{"formula": "Mg-Pt-Ag compound Mg4PtAg3", "sg": "Pmm2", "xc": "ML-r2SCAN meta-GGA", "opaque-surface solar absorptance α_sol [%]": 19.9}
{"formula": "CsAg6O8(NO3)", "sg": "Fmm2", "xc": "ML-r2SCAN meta-GGA", "opaque-surface solar absorptance α_sol [%]": 68.5}
{"formula": "Al2Pd5Sr2Ti4Zn3", "sg": "I4/mmm", "xc": "ML-r2SCAN meta-GGA", "opaque-surface solar absorptance α_sol [%]": 43.1}
{"formula": "Pd-Ga compound PdGa2", "sg": "Fddd", "xc": "ML-r2SCAN meta-GGA", "opaque-surface solar absorptance α_sol [%]": 30.9}
{"formula": "Y2Pd4GaGe3 (yttrium palladium gallium germanide)", "sg": "P-4m2", "xc": "ML-r2SCAN meta-GGA", "opaque-surface solar absorptance α_sol [%]": 38.2}
{"formula": "ScTi2Zn9", "sg": "R-3m", "xc": "ML-r2SCAN meta-GGA", "opaque-surface solar absorptance α_sol [%]": 42.9}
{"formula": "Mn-Ni-Ga compound MnNi4Ga3", "sg": "R-3m", "xc": "ML-r2SCAN meta-GGA", "opaque-surface solar absorptance α_sol [%]": 41.9}
{"formula": "Bi2La4PSe", "sg": "Imma", "xc": "ML-r2SCAN+rVV10", "opaque-surface solar absorptance α_sol [%]": 65.8}
{"formula": "Ba3Al2Sb4", "sg": "C2/m", "xc": "ML-r2SCAN+rVV10", "opaque-surface solar absorptance α_sol [%]": 63.0}
{"formula": "Al2Ba2Sn2Te", "sg": "Immm", "xc": "ML-r2SCAN meta-GGA", "opaque-surface solar absorptance α_sol [%]": 54.9}
{"formula": "GeHgSb2Si3", "sg": "R-3m", "xc": "ML-r2SCAN meta-GGA", "opaque-surface solar absorptance α_sol [%]": 54.6}
{"formula": "Sc-Ag-Pt compound ScAg4Pt", "sg": "P4/nmm", "xc": "ML-r2SCAN meta-GGA", "opaque-surface solar absorptance α_sol [%]": 36.1}
{"formula": "LaPdO2 (lanthanum palladium oxide)", "sg": "Pnma", "xc": "ML-r2SCAN meta-GGA", "opaque-surface solar absorptance α_sol [%]": 74.1}
{"formula": "Y-Zn-Al compound Y3ZnAl4", "sg": "Immm", "xc": "ML-r2SCAN meta-GGA", "opaque-surface solar absorptance α_sol [%]": 44.5}
{"formula": "Cu-Rh compound CuRh", "sg": "Pm-3m", "xc": "ML-r2SCAN meta-GGA", "opaque-surface solar absorptance α_sol [%]": 26.7}
{"formula": "BaRhAgSb2 (barium rhodium silver antimonide)", "sg": "P4/nmm", "xc": "ML-r2SCAN+rVV10", "opaque-surface solar absorptance α_sol [%]": 48.8}
{"formula": "Zr2GeC", "sg": "R-3m", "xc": "ML-r2SCAN meta-GGA", "opaque-surface solar absorptance α_sol [%]": 45.2}
{"formula": "CuPd5Se8", "sg": "F-43m", "xc": "ML-r2SCAN meta-GGA", "opaque-surface solar absorptance α_sol [%]": 43.0}
{"formula": "Ba-Sr-Ag-Zn compound BaSrAgZn", "sg": "F-43m", "xc": "ML-r2SCAN meta-GGA", "opaque-surface solar absorptance α_sol [%]": 39.3}
{"formula": "Ti2TaSe4", "sg": "C2/m", "xc": "ML-r2SCAN meta-GGA", "opaque-surface solar absorptance α_sol [%]": 57.5}
{"formula": "MgMnGe", "sg": "P-62m", "xc": "ML-r2SCAN meta-GGA", "opaque-surface solar absorptance α_sol [%]": 48.2}
{"formula": "Mn9MoN10Sn3Ta6", "sg": "P-6m2", "xc": "ML-r2SCAN meta-GGA", "opaque-surface solar absorptance α_sol [%]": 43.8}
{"formula": "TaPt3Ni", "sg": "C2/c", "xc": "ML-r2SCAN meta-GGA", "opaque-surface solar absorptance α_sol [%]": 40.0}
{"formula": "Ba3CaPd", "sg": "Pm-3m", "xc": "ML-r2SCAN meta-GGA", "opaque-surface solar absorptance α_sol [%]": 41.3}